Formula	Symmetry	Case	Theory	Remark	Result
amorphous Sc22B9.2Hf7.3O61.5	-	-	ML-r²SCAN+rVV10	a learned potential made the glass	mass density ρm 4.78 g/cm3
Ca2SbI	R-3m	-	ML-HSE06 with spin-orbit coupling where it matters, averaged at 300 K, over all directions	-	HSE06 mean hole effective mass mh* 0.72 mₑ
Nd2O3(0001) grown on CdTe(110)	-	-	ML-r²SCAN+rVV10	this method failed a lab check	ideal work of separation (W_sep) 0.39 J/m²
elemental silver	-	dilute-limit Ir incorporation	ML-DFT (r2SCAN)	-	solution enthalpy referenced to the pure solute element 1.64 eV
TiCr2/AlGaAs2(001) contact	-	-	ML-DFT (r2SCAN)	-	interfacial energy 0.45 J/m²
Ba2GeN2	Cmce	(101) facet	ML-DFT (r2SCAN)	-	WF 2.07 eV
Sn(100) grown on HfSiO4(100)	-	-	ML-r²SCAN+rVV10	this method failed a lab check	ideal work of separation (W_sep) 0.54 J/m²
Ce2Re7As14	C2221	neutral V(As) defect, As-rich	ML-DFT (r2SCAN)	-	formation energy 2.14 eV
GaBH6	Fm-3m	(110) facet	ML-DFT (r2SCAN)	-	ionization energy 7.35 eV
YZr5Zn6	Immm	-	ML-DFT (PBEsol)	-	resistivity ρ at 300 K 71 μΩ-cm
I-4 ZnIn2Te4(100) on P42/mnm SnO2(100)	-	-	ML-r²SCAN+rVV10 with HSE06 band edges	-	valence band offset (ZnIn2Te4 relative to SnO2) 2.92 eV
RaMg4AgSn2Sb5	I-42d	-	ML-r²SCAN+rVV10	-	conduction-band effective mass 0.34 mₑ
ZrO2–Mo3Sn interface, with 4.5 O/nm² at the interface	-	-	ML-DFT (r2SCAN)	a learned potential made the glass	work of separation with slabs frozen at the interface geometry 2.51 J/m²
CoAl(110) on a TiO2(001) (brookite type) substrate	-	-	ML-r²SCAN+rVV10	this method failed a lab check	separation work 1.39 J/m²
K2Zn3F8	P-1	-	ML-r²SCAN+U	-	predicted band gap 4.87 eV
amorphous Al25.7Si5.9Ta5.1O63.2	-	-	ML-DFT (r2SCAN)	a learned potential made the glass	static dielectric constant ε0 8.7